Machine-learning estimates, not calculations

- 3C-Ag(100) on orthorhombic Mo$_2$C(111): surrogate r2SCAN+rVV10 ideal work of separation (W$_{sep}$) 2.53 J/m2
- cubic ScPd$_3$(111) on rhombohedral ZnPdF$_6$(0001): surrogate r2SCAN+rVV10 (remark: this method failed a lab check: work of separation) ideal work of separation (W$_{sep}$) 3.97 J/m2